Estimates for ideal, clean interfaces

* Cmcm LaRh(010) on Fm-3m PbSe(110): estimated r2SCAN+rVV10 (remark: this method failed a lab check: work of separation) work of separation 1.23 J/m²
* hexagonal perovskite Ba5Ta4O15(0001) on a rhombohedral Al4C3(0001) substrate: estimated r2SCAN+rVV10 work of separation 0.69 J/m²
* trigonal Ag2F(01-11) on a rutile RuO2(110) substrate: estimated r2SCAN+rVV10 work of separation 1.8 J/m²
* Fm-3m VN(100) on I-42d MgGeP2(101): estimated r2SCAN+rVV10 (remark: this method failed a lab check: work of separation) work of separation 1.03 J/m²
* monoclinic TaAs2(20-1) on a tetragonal La2O2Te(101) substrate: estimated r2SCAN+rVV10 (remark: this method failed a lab check: work of separation) work of separation 0.79 J/m²
* hexagonal MoN(10-10) on a cubic KZnF3(100) substrate: estimated r2SCAN+rVV10 (remark: this method failed a lab check: work of separation) work of separation 1.61 J/m²
* tetragonal Bi2OS2(001) on a tetragonal InGaP2(001) [zincblende (100)] substrate: estimated r2SCAN+rVV10 work of separation 0.57 J/m²
* Pm-3n Nb3Ge(111) on Pm-3m HoTl(100): estimated r2SCAN+rVV10 work of separation 3.26 J/m²
* rhombohedral PdCoO2(0001) on a tetragonal Nb5Si3(101) substrate: estimated r2SCAN+rVV10 work of separation 5.35 J/m²
* TaN(11-20) (P-62m) on a cubic ScPt3(100) substrate: estimated r2SCAN+rVV10 work of separation 2.96 J/m²
* tetragonal Nb5Ge3(110) on a tetragonal Nb5Se4(110) substrate: estimated r2SCAN+rVV10 work of separation 2.23 J/m²
* fcc Pd(111) on a SiO2(100) (I-42d) substrate: estimated r2SCAN+rVV10 (remark: this method failed a lab check: work of separation) work of separation 1.77 J/m²
* cubic CsPbF3(110) on a tetragonal HgCdTe2(100) [zincblende (110)] substrate: estimated r2SCAN+rVV10 work of separation 0.55 J/m²
* NaCl(001)/Re(0001) interface: estimated r2SCAN+rVV10 (remark: this method failed a lab check: a work of adhesion's change between two substrates) work of separation 0.37 J/m²
* trigonal ThCu2P2(0001) on a rhombohedral NiBr2(0001) substrate: estimated r2SCAN+rVV10 work of separation 0.37 J/m²
* orthorhombic VB(010) on a L21 Co2MnAl(110) substrate: estimated r2SCAN+rVV10 work of separation 4.97 J/m²
* P3221 SiO2(10-11) on Fm-3m BaSe(100): estimated r2SCAN+rVV10 work of separation 1.45 J/m²
* I-42d MgGeP2(001) on Pnnm In4Se3(010): estimated r2SCAN+rVV10 work of separation 0.6 J/m²
* rhombohedral LaCuO3(10-14) on a δ-NbN(100) substrate: estimated r2SCAN+rVV10 work of separation 4.66 J/m²
* rhombohedral RbTmO2(0001) on an orthorhombic Sr2PdO3(001) substrate: estimated r2SCAN+rVV10 work of separation 0.31 J/m²
* R3m InSe(0001) on R-3m La2GeI2(0001): estimated r2SCAN+rVV10 work of separation 0.17 J/m²
* Cmcm BaPd(111) on P-6m2 TaN(10-10): estimated r2SCAN+rVV10 work of separation 1.62 J/m²
* fcc Ni(100) on a chalcopyrite-type CuPN2(101) substrate: estimated r2SCAN+rVV10 (remark: this method failed a lab check: work of separation) work of separation 2.26 J/m²
* trigonal ZrTe2(0001) on a TiSi2-type RuAl2(001) substrate: estimated r2SCAN+rVV10 (remark: this method failed a lab check: work of separation) work of separation 0.8 J/m²
* trigonal Sc2C(01-11) on a fcc Ag(100) substrate: estimated r2SCAN+rVV10 work of separation 1.86 J/m²
* orthorhombic Cu3Ge(001) on a hexagonal WN(10-10) substrate: estimated r2SCAN+rVV10 work of separation 1.27 J/m²
* hexagonal Pr(0001) on a rhombohedral RbTbSe2(11-20) substrate: estimated r2SCAN+rVV10 (remark: this method failed a lab check: work of separation) work of separation 1.23 J/m²
* orthorhombic YGe3(010) on a trigonal Ta2C(01-11) substrate: estimated r2SCAN+rVV10 work of separation 3.17 J/m²
* rhombohedral Ni3C(10-14) on a cubic CdTe(110) substrate: estimated r2SCAN+rVV10 (remark: this method failed a lab check: work of separation) work of separation 2.23 J/m²
* pyrochlore Bi2Ir2O7(100) on a tetragonal Nb5Te4(110) substrate: estimated r2SCAN+rVV10 work of separation 1.23 J/m²
* tetragonal CuAl2(110) on a CsCl-type LiTl(110) substrate: estimated r2SCAN+rVV10 work of separation 1.44 J/m²
* delafossite PtCoO2(01-12) on an orthorhombic KCuO2(110) substrate: estimated r2SCAN+rVV10 (remark: this method failed a lab check: work of separation) work of separation 0.89 J/m²